Estimated by a model fitted to DFT

We ran surrogate r2SCAN+rVV10 on NbSi$_{2}$ (0001) grown on CuAu$_{3}$ (111) and found that its work of interfacial separation is 2.95 J/m^2.

We ran surrogate r2SCAN+rVV10 on CdZnTe$_{2}$ (100) [zincblende (110)] grown on MgF$_{2}$ (110) and found that its work of interfacial separation is 0.52 J/m^2.

When As$_{2}$Te$_{3}$ (100) grown on GeSe (100) is calculated with surrogate r2SCAN+rVV10, the work of interfacial separation is 0.23 J/m^2.

When P6/mmm BaAg5(0001) on Pm-3m LiTl(100) is calculated with surrogate r2SCAN+rVV10, the work of interfacial separation is 1.38 J/m^2.